Predictions of a model fitted to DFT for materials that may not exist (not first-principles results)

At the ML-r²SCAN+rVV10 level, Y5PSe4 (C2/m) shows a plasma frequency of 4.42 eV.

According to ML-r2SCAN, GaRu2Nb (P4/mmm) has a plasma frequency of 2.76 eV.

According to ML-r²SCAN, from the Fermi surface, AlIn5Ti4 (P4/m) has a mean plasma frequency of 2.56 eV.

At the ML-r2SCAN level, Fe7Mg2Y3Ge12 (P21/m) shows a plasma frequency of 1.68 eV.

At the ML-r2SCAN level, PdMg7 (Fm-3m) shows a plasma frequency of 6.62 eV.

At the ML-r2SCAN level, Al8CoY2 (P4/mmm) shows a plasma frequency of 4.51 eV.

At the ML-r2SCAN level, MoGaRh2 (P4/mmm) shows a plasma frequency of 5.88 eV.

At the ML-r2SCAN level, Pd14TiZr (P4/mmm) shows a plasma frequency of 3.91 eV.

At the ML-r2SCAN level, TaSb2Pd5Pt10 (I-43m) shows a plasma frequency of 2.79 eV.

At the ML-r2SCAN level, PdSc2Ca4Se5 (P-4m2) shows a plasma frequency of 1.98 eV.

At the ML-r2SCAN level, CaLaNbInRu (Cmcm) shows a plasma frequency of 2.96 eV.

According to ML-r2SCAN, Sc2Zr6Hf4LuN7 (Cmce) has a plasma frequency of 2.90 eV.